Estimates for ideal, clean interfaces

* Pnnm Ti2Se(100) on F-43m InP(110): ML-r²SCAN+rVV10 (remark: this method failed a lab check: work of separation) work of separation 2.1 J/m^2
* cubic carbon(100) deposited on magnesium chloride (0001): ML-r²SCAN+rVV10 work of separation 0.3 J/m^2
* calcium(100) deposited on YGa2(10-11): ML-r²SCAN+rVV10 work of separation 1.7 J/m^2
* Im-3m Na(110) on I4/mcm Mo5Si3(110): ML-r²SCAN+rVV10 work of separation 1.6 J/m^2
* Co(0001) on TiB(101) (FeB structure): ML-r²SCAN+rVV10 (remark: this method has passed no lab check, and failed one on pairs that react) work of separation 3.9 J/m^2
* copper(100) deposited on HoHg(100): ML-r²SCAN+rVV10 work of separation 3 J/m^2
* cadmium(0001)/rutile-structured germanium dioxide (101): ML-r²SCAN+rVV10 (remark: this method failed a lab check: a work of adhesion's change between two substrates) work of separation 0.8 J/m^2
* CuAu3(111) deposited on thorium oxytelluride (001): ML-r²SCAN+rVV10 (remark: this method failed a lab check: work of separation) work of separation 0.8 J/m^2
* PtCoO2(0001) deposited on calcium titanate (100): ML-r²SCAN+rVV10 (remark: this method failed a lab check: work of separation) work of separation 2.4 J/m^2
* zirconium dihydride (101) deposited on SrMg(100): ML-r²SCAN+rVV10 work of separation 1.5 J/m^2
* Mo3Ga(111) deposited on niobium(110): ML-r²SCAN+rVV10 work of separation 4.6 J/m^2
* hafnium digermanide (001) deposited on indium(001): ML-r²SCAN+rVV10 work of separation 1.3 J/m^2
* Fm-3m Pd(111) on Cmcm YSi(001): ML-r²SCAN+rVV10 work of separation 3.7 J/m^2
* lanthanum zirconate (110) deposited on copper tantalum sulfide (110): ML-r²SCAN+rVV10 work of separation 0.7 J/m^2
* P-43m Cu3TaTe4(110) on P-43n Ag3PO4(110): ML-r²SCAN+rVV10 work of separation 1 J/m^2
* lithium(110) deposited on tetragonal yttrium disilicide (103): ML-r²SCAN+rVV10 work of separation 1.7 J/m^2
* potassium(110)/Sn-ended zirconium tin carbide (0001): ML-r²SCAN+rVV10 (remark: this method has passed no lab check, and failed one on pairs that react) work of separation 1.4 J/m^2
* P42/mnm CoGa3(001) on P4/mmm BaNb4O6(001): ML-r²SCAN+rVV10 work of separation 1.6 J/m^2
* LuPd(110) deposited on pentavanadium trisilicide (101): ML-r²SCAN+rVV10 work of separation 3.3 J/m^2
* BaAg2(112) deposited on thulium(0001): ML-r²SCAN+rVV10 work of separation 2 J/m^2
* TbZn(110) deposited on hexagonal gallium nitride (10-10): ML-r²SCAN+rVV10 (remark: this method failed a lab check: work of separation) work of separation 2.2 J/m^2
* LaZn5(0001) deposited on dimolybdenum carbide (010): ML-r²SCAN+rVV10 work of separation 3.4 J/m^2
* tantalum diantimonide (20-1) deposited on wurtzite copper(I) iodide (11-20): ML-r²SCAN+rVV10 (remark: this method failed a lab check: work of separation) work of separation 0.4 J/m^2
* barium hexafluoronickelate(IV) (11-20) deposited on hexagonal gallium nitride (10-10): ML-r²SCAN+rVV10 work of separation 1 J/m^2